# Estimates from a network trained on simulations (not calculations)

Crystal  Symmetry  Case  Theory  Mean κ_lat at room temperature with no phonon–isotope scattering (r2SCAN phonon BTE) [W/(m·K)]
AlAs4LiSi2  Pmn2_1  temperature: 300  ML-r2SCAN  23.7